Estimated by a model fitted to DFT

According to estimated HSE06, a Nb–H defect pair ($\mathrm{Nb_{Ga}}$–$\mathrm{H_{i}}$) in AsGa has an E$_b$ for $\mathrm{Nb_{Ga}}$ (q = +1) + $\mathrm{H_{i}}$ (q = -1) → ($\mathrm{Nb_{Ga}}$–$\mathrm{H_{i}}$) (q = 0) (isolated defects minus complex) of 0.98 eV.
According to ML-predicted HSE06, a Be–Cu defect pair ($\mathrm{Be_{Ga}}$–$\mathrm{Cu_{Ga}}$) in GaN has an E$_b$ for p-type limit, E$_F$ = E$_v$ (isolated defects minus complex) of 0.56 eV.
According to surrogate HSE06, a Si–Y defect pair ($\mathrm{Si_{Mo}}$–$\mathrm{Y_{Mo}}$) in 2H-MoS$_2$ (space group P6$_3$/mmc) has an E$_b$ for $\mathrm{Si_{Mo}}$ (q = -1) + $\mathrm{Y_{Mo}}$ (q = -2) → ($\mathrm{Si_{Mo}}$–$\mathrm{Y_{Mo}}$) (q = -3) (isolated defects minus complex) of -0.08 eV.
According to ML-estimated r²SCAN, Cu hopping between interstitial positions in orthorhombic F$_3$Y (space group Pnma) (charge state +2) has a migration barrier of 1.54 eV.